Output of a DFT surrogate for known or invented materials (not first-principles results):

## In2KCsTe4 (P4/mcc, No. 124)
ML-r2SCAN+rVV10 results
B0: 20.6 GPa

## Mg3Ti8Ta4Si (P4/mmm, No. 123)
ML-DFT (r2SCAN) results
B0: 109 GPa

## ZnCa3F6 (P2_1/c, No. 14)
ML-DFT (r2SCAN) results
B0: 66 GPa

## Sn2Pd3Ni (Ibam, No. 72)
ML-DFT (r2SCAN) results
B0: 141 GPa